crystal  space group  theory  remark  result
NiLa2GaO6  C2/c  ML-r²SCAN+U shifted to the HSE06 gap  -  ideal solar conversion efficiency of a 0.5 micron thick PV cell without phonon-assisted absorption 11.5 %
Nb3Ta2Al2  R-3m  ML-DFT (r2SCAN)  -  E_form (SOC) -0.20 eV atom⁻¹
Ge2Te2S  Immm  ML-DFT (r2SCAN)  -  R(633 nm) 52.2 %
Sr2RuSi2  C2/m  ML-DFT (r2SCAN)  -  Weiss constant θ 59 K
P2_1/c NdPO4 (010)/Pmn2_1 Ag3PS4 (010)  -  ML-r²SCAN+rVV10 with HSE06 band edges  4f levels left out  band offset CBM(NdPO4) − CBM(Ag3PS4) 3.00 eV
ScAgSe2  P-42_1m  ML-hybrid DFT (HSE06)  -  estimated smallest same-k valence-to-conduction gap with SOC 1.53 eV
Cu2VO3(AsO4)  Cm  ML-r²SCAN+U shifted to the HSE06 gap  -  estimated E_onset − Eg 0.084 eV
C16H24P6O10  P-1  ML-r²SCAN+rVV10  -  estimated smallest direct gap 4.83 eV
Y6NiAs2Se3  C2/m  ML-DFT (r2SCAN)  -  interband contribution to ε2 at 1.25 eV 10.5
ordered HfMo1.5W1.5S6  P6_322  ML-DFT (r2SCAN)  -  magnetic polarization J 0.011 T
NaGaCr4Se8  F-43m  ML-r²SCAN and HSE06  -  electronic polarisability 52.3 Å³ per formula unit
MgPd4Pt  C2/m  ML-DFT (r2SCAN)  -  spectral width of the hyperbolic regime 0.000 eV